Estimates, from a fitted model

# ML-estimated elastic constant C12 [GPa]; ML-estimated Debye temperature [K]; ML-estimated modulus of rigidity [GPa]; ML-estimated highest phonon frequency [meV]; ML-estimated polycrystalline bulk modulus [GPa]
Al0.8V0.0528Co6.32W0.8272 | 169 454 100 38.8 208
Ti0.44Zr0.56 | 73 291 36 24.8 94
Sr2CdIn12Cu15 | 59 266 38 27.6 83
ZrIn3 | 71 293 52 22.0 79
Ti0.31V0.69 | 110 303 32 37.8 140
Zn3Y2S6 | 43.8 312 30 47.0 63
cubic NaCaCl3 (#221) | 14.3 274 13 32.1 25.5
Nb0.43Mo0.57 | 152 384 90 33.7 224
Fe0.9977Au0.0023 (Fm-3m) | 138 467 80 36.4 162
Ru0.18Cu0.82 | 148 333 56 32.6 168
Ba2InSb4I3O17 | 47.8 276 33 97.8 64
CuNiMo | 168 410 80 34.6 207
Mg2SnBr6 | 16.5 168 10 32.0 20.0
SrMg(CO3)2 | 66 492 40 183 83
cubic Pt3Rh (#223) | 228 272 79 25.2 265
Zr0.75Hf0.25C0.94 | 104 653 170 70.6 224
Co0.98Cr0.02 | 156 462 80 33.5 187
YNi2B2N | 150 508 90 119 197
HoRh2Ge2Si | 102 344 67 48.6 150
CsCe2Te2Se2 | 16.6 158 16 25.3 30.4
Zn2SeO4 | 41.4 306 23 102 53
Na0.4Rb0.6 | 2.93 79.7 1.2 17.1 3.50
Sr0.95Ba0.05O (Fm-3m) | 46.8 410 56 37.1 90
Cs2AgBiF6 | 34.8 201 15 54.6 43.8